# A fitted model's guesses for known or invented materials

Mg2NiBr6 (C2/m)
functional: ML-r2SCAN+U+rVV10
effective mass of holes: 1.85 m_0

β-(Al0.375Ga0.625)2O3/β-(Al0.625Ga0.375)2O3 heterojunction, strained to β-Al0.25In0.25Ga1.5O3 (010)
functional: an ML model of a dielectric-dependent hybrid + spin-orbit coupling
remark: this method failed a lab check
CBO (β-Al1.25Ga0.75O3 relative to β-Al0.75Ga1.25O3): 0.50 eV

Y4Ga4SbN7 (Im-3), N on Ga's site
functional: ML-HSE06 hybrid DFT
remark: further charges may be stable
(+/0) donor level above the valence band: 0.63 eV

GeF4 (Ccce)
functional: ML-r2SCAN+rVV10
CBM effective mass: 0.66 m_0